{"formula": "La4MgTa3N8", "sg": "#166", "xc": "ML-DFT (r2SCAN)", "density [g/cm³]": 9.3}
{"formula": "Ca2Ba3(AsO4)3Cl", "sg": "#176", "xc": "ML-DFT (r2SCAN)", "Young's modulus [GPa]": 83}